# Values estimated by a neural network (not calculations)

Q: What does ML-DFT (r2SCAN) give for tetragonal Cu2PdSnSe4 (#121)?
A: The formation energy from the elements is -0.28 eV per atom.

Q: What does ML-r2SCAN+rVV10 give for the 4H-type SiC(11−20)–Ag(111) interface (remark: this method failed a lab check)?
A: The work of separation W_sep is 1.86 J/m2.

Q: What does ML-DFT (r2SCAN) give for the (101) surface of tetragonal iron thioaluminate (FeAl2S4) (#121)?
A: The ionisation energy is 5.43 eV.

Task: estimate the ML model of a dielectric-dependent hybrid with spin–orbit coupling result for β-Ga2O3/β-Al1.25Ga0.75O3 on β-Al1.25Ga0.75O3(001) (remark: this method failed a lab check).
Answer: conduction band discontinuity ΔEc (positive if higher in the second layer) 1.24 eV